# Output of a DFT surrogate for real and hypothetical materials (not first-principles results)

Calculations on K2GeTe4 [P2_1/c, #14] with ML-HSE06 yield a predicted electronic band gap of 1.72 eV.
With ML-HSE06, we obtain for SrLa2Au2O8 [C2/m, #12] a predicted electronic band gap of 2.77 eV.
With ML-HSE06, we obtain for Gd12Pa3AsO28 [C2/m, #12] a predicted electronic band gap of 4.36 eV.
Calculations on Sr5TlGeSb3O8 [P21/c] with ML-evGW0 yield a predicted electronic band gap of 1.75 eV.
With ML-HSE06, we obtain for KSrPuF6 [P-31c] a predicted electronic band gap of 3.71 eV.
Calculations on BaPtRuO6 [P312, #149] with ML-HSE06 yield a predicted electronic band gap of 0.75 eV.
Calculations on Cd2TeSe [R3m, #160] with ML-GW (G₀W₀@r²SCAN) yield a predicted electronic band gap of 1.24 eV.
Calculations on Ta4Ga4Co4Te5S15 [P-6m2, #187] with ML-HSE06 yield a predicted electronic band gap of 0.40 eV.
With ML-G0W0 with spin-orbit coupling, we obtain for half-Heusler lithium zinc nitride a predicted electronic band gap of 1.93 eV.
With ML-HSE06+D3, we obtain for Mg8OsCu2P [P3m1, #156] a predicted electronic band gap of 0.00 eV.
Calculations on CuTiO2(SeO3) [R3m, #160] with ML-HSE06 yield a predicted electronic band gap of 2.75 eV.
With ML-HSE06, we obtain for Sr3CdO4 [R-3c] a predicted electronic band gap of 3.63 eV.
With ML-HSE06, we obtain for BaLaBeO3F [P-6m2, #187] a predicted electronic band gap of 4.88 eV.
Calculations on Cd3SnO2F6 [P2/m, #10] with ML-DD-r²SCANH with spin-orbit coupling yield a predicted electronic band gap of 5.39 eV.
With ML-HSE06, we obtain for BaAg4Br6 [I-42m, #121] a predicted electronic band gap of 2.95 eV.
With ML-HSE06, we obtain for Ta2CuRhGe2 [Pm, #6] a predicted electronic band gap of 0.88 eV.
Calculations on AlIn8Ga3N12 [P-1, #2] with ML-HSE06 yield a predicted electronic band gap of 1.42 eV.
Calculations on BaSrZn2Cr4O16 [P-1, #2] with ML-HSE06 yield a predicted electronic band gap of 3.85 eV.
Calculations on YbSn2 [P42/mnm] with ML-GW (G₀W₀@HSE06) yield a predicted electronic band gap of 0.19 eV.
With ML-HSE06, we obtain for CaLa4Si3O13 [P6_3, #173] a predicted electronic band gap of 6.47 eV.
Calculations on Na10Sb4Pt3 [P-42m, #111] with ML-HSE06 yield a predicted electronic band gap of 0.00 eV.
Calculations on BaSrSiSe4 [P2_1/m, #11] with ML-HSE06 yield a predicted electronic band gap of 3.11 eV.
Calculations on Li3NbNi6SnO11 [P-1] with ML-G0W0 with spin-orbit coupling yield a predicted electronic band gap of 1.81 eV.
Calculations on Bi13H16N2O2 [P1, #1] with ML-HSE06 yield a predicted electronic band gap of 0.04 eV.
Calculations on Rb4SnSiTe6 [P1, #1] with ML-HSE06 yield a predicted electronic band gap of 1.86 eV.
Calculations on Au2InTe3 [P-3m1, #164] with ML-HSE06 yield a predicted electronic band gap of 0.00 eV.
Calculations on C18H15Cl2NO3 [P-1, #2] with an ML model of an optimally tuned hybrid with spin-orbit coupling yield a predicted electronic band gap of 4.82 eV.
With ML-HSE06, we obtain for digallium trisulfide [P6_1, #169] a predicted electronic band gap of 2.97 eV.
With ML-DD-RSH-CAM, we obtain for BaBeB4O8 [P2_1, #4] a predicted electronic band gap of 10.70 eV.
With ML-HSE06, we obtain for Ca2MgSb2 [Cmc2_1, #36] a predicted electronic band gap of 1.21 eV.
With ML-HSE06, we obtain for Ba6La4NbSeF26 [P4/mbm, #127] a predicted electronic band gap of 2.59 eV.
Calculations on Cd4ZrTi5O16 [P1, #1] with ML-HSE06 yield a predicted electronic band gap of 4.27 eV.